Approximate values from a learned model for possibly hypothetical materials:

ML-r2SCAN gives In1 Rh2 Ti1 in C2/m, No. 12 an elastic constant (C44) of 88 GPa.
ML-r2SCAN gives Si(TeO3)2 in P21/c an elastic constant (C44) of 32 GPa.